- film of fcc Rh(111) on cubic GaP(111)B: ML-r2SCAN+rVV10 with HSE06 band edges (remark: this method failed a lab check) n-type SBH 1.37 eV
- film of monoclinic Nb2Se(001) on spinel Co3O4(100): ML-r2SCAN+rVV10 with HSE06 band edges (remark: this method failed a lab check) n-type SBH 1.30 eV
- Pm-3m HoTl(110) on R-3m RbLaS2(0001): ML-r2SCAN+rVV10 with HSE06 band edges (remark: this method failed a lab check; 4f levels left out) n-type SBH 2.90 eV
- P63/mmc Zr(10-11) on R-3 NaBiO3(0001): ML-r2SCAN+rVV10 with HSE06 band edges (remark: this method failed a lab check) n-type SBH -0.61 eV
- film of tetragonal Sn(101) on rhombohedral MgPSe3(0001): ML-r2SCAN+rVV10 with HSE06 band edges (remark: this method failed a lab check) n-type SBH 0.76 eV
- film of tetragonal MnGa(110) on cubic CaS(100): ML-r2SCAN+rVV10 with HSE06 band edges (remark: this method failed a lab check) n-type SBH 1.00 eV
- film of tetragonal Ni3P(110) on rhombohedral Bi2Se3(0001): ML-r2SCAN+rVV10 with HSE06 band edges (remark: this method failed a lab check) n-type SBH -0.79 eV
- film of tetragonal TiAl(110) on proustite Ag3AsS3(11-20): ML-r2SCAN+rVV10 with HSE06 band edges (remark: this method failed a lab check) n-type SBH 1.19 eV
- film of tetragonal V3B2(110) on rhombohedral CaGa2As2(11-20): ML-r2SCAN+rVV10 with HSE06 band edges (remark: this method failed a lab check) n-type SBH 0.64 eV
- Fm-3m TiN(100) on F-43m TiPtGe(100): ML-r2SCAN+rVV10 with HSE06 band edges (remark: this method failed a lab check) n-type SBH 1.01 eV
- film of Mn5Si3-type Y5Si3(10-10) on rhombohedral MgPSe3(0001), lattice match 2: ML-r2SCAN+rVV10 with HSE06 band edges (remark: this method failed a lab check) n-type SBH 1.31 eV
- P4/mmm TiAlN2(001) [rock salt (100)] on Fd-3m C(110): ML-r2SCAN+rVV10 with HSE06 band edges (remark: this method failed a lab check) n-type SBH 4.34 eV
- film of bcc Nb(110) on orthorhombic GeSe(100): ML-r2SCAN+rVV10 with HSE06 band edges (remark: this method failed a lab check) n-type SBH 0.41 eV
- P63/mmc Zr(0001) on Fm-3m CaO(100): ML-r2SCAN+rVV10 with HSE06 band edges (remark: this method failed a lab check) n-type SBH 0.96 eV
- film of fcc Pd(100) on rhombohedral KNdTe2(10-14): ML-r2SCAN+rVV10 with HSE06 band edges (remark: this method failed a lab check; 4f levels left out) n-type SBH 0.64 eV
- Fm-3m TaN(100) on C2/c LuNbO4(010): ML-r2SCAN+rVV10 with HSE06 band edges (remark: this method failed a lab check) n-type SBH 0.53 eV
- film of cubic LaTe(100) on orthorhombic AlInN2(010) [wurtzite (10-10)]: ML-r2SCAN+rVV10 with HSE06 band edges (remark: this method failed a lab check) n-type SBH 0.55 eV
- film of hexagonal Pd2Si(10-10) on tetragonal Bi2OS2(001): ML-r2SCAN+rVV10 with HSE06 band edges (remark: this method failed a lab check) n-type SBH -0.35 eV
- Fm-3m Ag(111) on Pbcn BiVO4(010): ML-r2SCAN+rVV10 with HSE06 band edges (remark: this method failed a lab check) n-type SBH 0.30 eV
- film of fcc Pt(100) on hexagonal BeO(10-10), lattice match 3: ML-r2SCAN+rVV10 with HSE06 band edges (remark: this method failed a lab check) n-type SBH 5.58 eV
- film of hexagonal SrAg5(0001) on cubic CdTe(100): ML-r2SCAN+rVV10 with HSE06 band edges (remark: this method failed a lab check) n-type SBH 0.28 eV
- film of fcc Pt(111) on orthorhombic InOF(101): ML-r2SCAN+rVV10 with HSE06 band edges (remark: this method failed a lab check) n-type SBH 0.62 eV
- film of cubic FeRh(110) on orthorhombic PtO2(010): ML-r2SCAN+rVV10 with HSE06 band edges (remark: this method failed a lab check) n-type SBH 0.99 eV
- film of fcc Pd(100) on orthorhombic SrCaSi(001): ML-r2SCAN+rVV10 with HSE06 band edges (remark: this method failed a lab check) n-type SBH 0.54 eV